Machine-learning estimates, not calculations

surrogate HSE06 gives Ta substituting for Ga beside Si substituting for Ga in zinc-blende GaAs (space group F-43m) (remark: shallow levels aren't counted) a transition level below conduction band (+3/+2) of 1.04 eV. surrogate HSE06 predicts that the Al_Si-Cl_i complex in 4H-SiC (remark: shallow levels aren't counted) has an energy of the 0/-2 transition above the valence band top of 2.89 eV. ML-predicted HSE06 predicts that interstitial N paired with one N atom in an interstitial position at nearest-neighbour distance in monoclinic HfO2 (space group P21/c) (remark: shallow levels aren't counted) has a position of the -4/-6 level above the VBM of 4.27 eV. surrogate HSE06 predicts that a nearest-neighbor pair of a H atom at an interstitial site and a Ca atom occupying a B site in cubic BN (remark: shallow levels aren't counted) has a +1/0 charge-state transition energy above the VBM of 0.36 eV. ML-predicted r2SCAN predicts that Au_Ti bound to a nearest-neighbour Ti vacancy in TiSi2 (C54) has an energy barrier for diffusion (excluding formation) of 4.63 eV. ML-HSE06 gives Al on the In sublattice immediately neighbouring the Cu interstitial in CuAu-type InGaAs2 (an ordered alloy) a binding energy of the neutral pair of 0.01 eV. ML-estimated HSE06 predicts that N on O's site next to interstitial Be in antiferrodistortive SrTiO3 (remark: shallow levels aren't counted) has a transition level above valence band (+4/+1) of 1.45 eV. surrogate hybrid DFT (HSE06) gives substitutional Cl on the O site neighboring interstitial vanadium in wurtzite zinc oxide (space group P63mc, hexagonal) (remark: shallow levels aren't counted) a (+4/+3) level's depth below the conduction band minimum of 1.69 eV. ML-predicted HSE06 gives Mo on In's site next to O on P's site in zinc-blende InP (space group F-43m) a binding energy (positive if they attract) (Mo_In(0) + O_P(0) → Mo_In–O_P(0)) of 0.99 eV. estimated HSE06 predicts that phosphorus at an oxygen site beside carbon at an oxygen site in A-type La2O3 (remark: shallow levels aren't counted) has a +7/+5 charge-state transition energy above the VBM of 1.6 eV. estimated HSE06 gives Re at a Sc site paired with interstitial K in bixbyite Sc2O3 a pair binding energy at total charge 0 of 0.68 eV. ML-estimated r2SCAN gives vacancy-assisted Ge on Zr sites (with V_Zr) [-4] in ZrO2 (tetragonal) a migration barrier of 2.88 eV.